Machine-learning estimates, not calculations

ML-estimated HSE06 hybrid DFT gives a strontium–arsenic defect pair (SrSn–AsSn) in α-SnO (remark: shallow levels aren't counted) a (+1/-1) defect level above the top of the valence band of 0.45 eV.
ML-HSE06 hybrid DFT gives a copper–vacancy defect pair (Cu_i–V_Ti) in rutile TiO2 [P4_2/mnm] a complex binding energy for V_Ti′′′ + Cu_i^{••} -> (V_Ti–Cu_i)′ (isolated defects minus complex) of 2 eV.
estimated HSE06 hybrid DFT predicts that a titanium–bromine defect pair (TiCd–BrTe) in zinc blende CdTe has a complex binding energy for Br_Te^{•} + Ti_Cd^{•} -> (Br_Te–Ti_Cd)^{••} (isolated defects minus complex) of -0.17 eV.
ML-HSE06 hybrid DFT gives Ga on In's site next to Lu on In's site in zinc-blende InP [F-43m] a complex binding energy for Ga_In^{×} + Lu_In^{×} -> (Ga_In–Lu_In)^{×} (isolated defects minus complex) of 0.01 eV.
estimated HSE06 hybrid DFT predicts that a copper–copper defect pair (Cu_i–Cu_i) in monoclinic HfO2 has a complex binding energy for Cu_i^{•} + Cu_i^{•} -> (Cu_i–Cu_i)^{••} (isolated defects minus complex) of 0.14 eV.
surrogate HSE06 hybrid DFT gives a strontium–germanium defect pair (SrSi–GeSi) in beta-Si3N4 (remark: shallow levels aren't counted) a (0/-1) defect level above the top of the valence band of 1.66 eV.
estimated r2SCAN meta-GGA gives migration of the phosphorus interstitial in 4H-SiC (charge state +2) a migration barrier of 1.78 eV.
estimated HSE06 hybrid DFT gives a fluorine–aluminum defect pair (FS–AlMo) in molybdenite (MoS2) [P6_3/mmc] (remark: shallow levels aren't counted) a (-1/-2) defect level above the top of the valence band of 0.68 eV.